Surrogate-model predictions

We ran ML-predicted r2SCAN+rVV10 on tetragonal WSi₂(110) on a trigonal Ni₂In₃(10-10) substrate and found that its work of separation is 2.77 J/m². We ran ML-predicted r2SCAN+rVV10 on TaN(11-20) [P-62m] on a tetragonal KrF₂(112) substrate (remark: this method failed a lab check: work of separation) and found that its work of separation is 1.53 J/m². When hexagonal Re(10-10) on an orthorhombic Cs₂S₃(110) substrate is calculated with ML-predicted r2SCAN+rVV10 (remark: this method failed a lab check: work of separation), the work of separation is 1.22 J/m². We ran ML-predicted r2SCAN+rVV10 on fcc Cu(100) on a cubic CuCl(100) substrate (remark: this method failed a lab check: work of separation) and found that its work of separation is 1.28 J/m².